Neural-network predictions for possibly hypothetical materials (not calculations).

* MgV4O8 (Imm2): ML-r2SCAN+U conduction-band effective mass 6.2 mₑ
* Rb2CdI5 (I4mm): ML-r2SCAN+rVV10 conduction-band effective mass 0.87 mₑ
* Rb4CuAuP2 (C2/m): ML-r2SCAN+rVV10 conduction-band effective mass 0.40 mₑ
* Cs4Te3Se (P2/m): ML-r2SCAN+rVV10 conduction-band effective mass 0.58 mₑ
* CuC4ONH7Cl (C2/m): ML-r2SCAN+rVV10 conduction-band effective mass 3.5 mₑ
* CaSn2F6 (C2/m): ML-r2SCAN+rVV10 conduction-band effective mass 0.78 mₑ
* K3Ba6PaCl9F47 (P-1): ML-DFT (r2SCAN) conduction-band effective mass 31 mₑ
* CsKSiTeS2 (Cmm2): ML-r2SCAN+rVV10 conduction-band effective mass 0.92 mₑ
* Ra3Y2O5Cl2 (I4/mmm): ML-DFT (r2SCAN) conduction-band effective mass 0.44 mₑ
* C16H15N3O4 (P-1): ML-r2SCAN+rVV10 conduction-band effective mass 8.1 mₑ
* Ra3GeO (Fmm2): ML-DFT (r2SCAN) conduction-band effective mass 0.273 mₑ
* SrMg2Ge2O7 (C2/c): ML-DFT (r2SCAN) conduction-band effective mass 0.42 mₑ
* ReSb5O12(SO4)4 (P-1): ML-r2SCAN+rVV10 conduction-band effective mass 2.21 mₑ
* CsGaAlSbO6 (Pna21): ML-r2SCAN+rVV10 conduction-band effective mass 0.42 mₑ
* AlVO4 (aluminium vanadate) (Cmcm): ML-DFT (r2SCAN) conduction-band effective mass 4.7 mₑ
* ZnReWO6 (P42nm): ML-r2SCAN+U conduction-band effective mass 2.21 mₑ